Task: estimate the ML model of a dielectric-dependent hybrid with spin–orbit coupling result for the junction between PbSn0.25Zr0.75O3 and LaLu0.75In0.25O3, pseudomorphic on PbHfO3(001) (remark: this method failed a lab check).
Answer: valence band offset ΔE_v (positive if lower in the second layer) 0.31 eV

Q: What does ML-r2SCAN+rVV10 give for monolayer BiOCl on TiSe2?
A: The unrelaxed work of separation W_sep is 0.22 J m-2.

Q: What does ML-r2SCAN+rVV10 give for the (110) surface of BaCd3S4 (P-43m) (from the bulk band edges)?
A: The IP is 5.54 eV.

Q: What does an ML model of a learned potential give for amorphous As26Si19Se55?
A: The mass density (ρ) is 3.55 g/cm3.

Q: What does ML-r2SCAN+rVV10 give for I4/mcm Hf2Ge(101) on P63mc ZnO(11-20) (remark: this method failed a lab check)?
A: The interfacial work of separation is 2.67 J m-2.

Q: What does ML-HSE06, on the structure from r2SCAN give for CoLa3O6 (Pca2_1, No. 29)?
A: The clamped-ion dielectric permittivity ε(∞) is 4.24.

Task: estimate the ML-r²SCAN result for MgS8Si3Zn2 (R-3m, No. 166).
Answer: heat of formation -0.77 eV atom⁻¹

Task: estimate the ML-r²SCAN result for Cs2K4O6Te (P2_1/c, No. 14).
Answer: average electron effective mass 0.46 m0

Q: What does ML-r²SCAN give for Ni with Tl in solid solution (600 K)?
A: The GB segregation free energy is -0.98 eV.

Task: estimate the ML-HSE06 result for a neutral O vacancy defect in calcium metastannate (CaSnO3) (R3c, No. 161) (O-rich regime).
Answer: ΔE_f 4.56 eV

Q: What does ML-HSE06 give for AgS8Ti4 (F-43m, No. 216)?
A: The predicted band gap is 0.00 eV.

Task: estimate the ML-r²SCAN result for zircon-type O8PbThV2 (I-4m2, No. 119).
Answer: hole effective mass 1.47 m0